Machine-learning estimates for materials that may not exist:

We ran ML-DFT-r2SCAN on Pr2Pt2O7 (Fd-3m) (remark: 4f levels left out) and found that its estimated band gap E$_g$ is 1.36 eV. We ran ML-DFT-r2SCAN on Sr7SnP6 (Ibam) and found that its estimated band gap E$_g$ is 1.31 eV. When rhombohedral Bi$_3$O$_{17}$P$_4$Y$_8$ (R-3m, rhombohedral) is calculated with ML-DFT-r2SCAN, the estimated band gap E$_g$ is 0.00 eV. When monoclinic ordered ZnMo$_{0.5}$W$_{0.5}$C$_2$ (Cm, monoclinic) is calculated with ML-DFT-r2SCAN, the estimated band gap E$_g$ is 0.00 eV. We ran ML-r2SCAN+rVV10 on monoclinic C$_6$H$_{18}$O$_8$P$_2$Zn (C2/c, monoclinic) and found that its estimated band gap E$_g$ is 6.05 eV. When monoclinic KNa$_2$O$_2$Pt (Pc, monoclinic) is calculated with ML-DFT-r2SCAN, the estimated band gap E$_g$ is 0.49 eV. When triclinic AgFe$_7$Hf$_8$NiRb$_2$Te$_8$ (P1, triclinic) is calculated with ML-r2SCAN+rVV10, the estimated band gap E$_g$ is 0.00 eV. We ran ML-DFT-r2SCAN on rhombohedral Ge$_2$Hf$_2$Nb$_3$Sr$_2$Zr$_3$ (R3m, rhombohedral) and found that its estimated band gap E$_g$ is 0.00 eV. When monoclinic In$_5$KSe$_8$ (C2, monoclinic) is calculated with ML-r2SCAN+rVV10, the estimated band gap E$_g$ is 1.32 eV. When rhombohedral Au$_{10}$Mg$_{24}$Pt$_{15}$ (R3m, rhombohedral) is calculated with ML-DFT-r2SCAN, the estimated band gap E$_g$ is 0.00 eV. We ran ML-r2SCAN+U+rVV10 on monoclinic CsCu$_3$FrO$_4$ (C2/m, monoclinic) and found that its estimated band gap E$_g$ is 1.17 eV. We ran ML-DFT-r2SCAN on trigonal BHMgN$_3$Y (P3m1, trigonal) and found that its estimated band gap E$_g$ is 2.85 eV. We ran ML-DFT-r2SCAN on monoclinic Ga$_7$Pt$_4$Sc$_3$ (C2/m, monoclinic) and found that its estimated band gap E$_g$ is 0.00 eV. When monoclinic Pd$_5$Te$_4$ (C2/m, monoclinic) is calculated with ML-DFT-r2SCAN, the estimated band gap E$_g$ is 0.00 eV. We ran ML-DFT-r2SCAN on orthorhombic In$_6$Pt$_4$Sr (Fmm2, orthorhombic) and found that its estimated band gap E$_g$ is 0.00 eV. We ran ML-r2SCAN+rVV10 on hexagonal EuO$_2$Ra (P6$_3$/mmc, hexagonal) and found that its estimated band gap E$_g$ is 0.00 eV. When orthorhombic Au$_4$Pt$_3$Sr$_2$ (Pnc2, orthorhombic) is calculated with ML-DFT-r2SCAN, the estimated band gap E$_g$ is 0.00 eV. We ran ML-r2SCAN+U on monoclinic Ba$_3$Mo$_2$O$_9$Y (P2$_1$, monoclinic) and found that its estimated band gap E$_g$ is 1.08 eV. When trigonal Ge$_3$LaV (P-3m1, trigonal) is calculated with ML-DFT-PBEsol, the estimated band gap E$_g$ is 0.00 eV. When monoclinic AuGeSe$_3$ (P2$_1$/c, monoclinic) is calculated with ML-r2SCAN+rVV10, the estimated band gap E$_g$ is 0.71 eV. When orthorhombic CFe$_7$Ti (Cmmm, orthorhombic) is calculated with ML-DFT-r2SCAN, the estimated band gap E$_g$ is 0.00 eV. We ran ML-r2SCAN+rVV10 on monoclinic Cl$_3$CsCu (C2/c, monoclinic) and found that its estimated band gap E$_g$ is 0.90 eV. We ran ML-DFT-r2SCAN on monoclinic As$_2$Ga$_{12}$Se$_{13}$Zn (Cm, monoclinic) and found that its estimated band gap E$_g$ is 1.26 eV. When tetragonal AlMoNi$_{14}$ (P4/mmm, tetragonal) is calculated with ML-DFT-r2SCAN, the estimated band gap E$_g$ is 0.00 eV.